Values estimated by a neural network (not first-principles results)

At the ML-DFT (r2SCAN) level, PdAgZn14 in P4/mmm shows a formation energy of -0.08 eV per atom.
According to ML-DFT (PBEsol), the Ti2CSc (110) surface in P4/mmm, no. 123 has a surface energy of 1.67 J/m².
According to an ML model of a learned potential, amorphous MgO-Al2O3-SiO2 (molar ratio 64:14.3:21.7) has a density of 2.81 g/cm³.
According to ML-DFT (PBEsol), LaCrMo in Pmm2, no. 25 has a shear modulus of 23.6 GPa.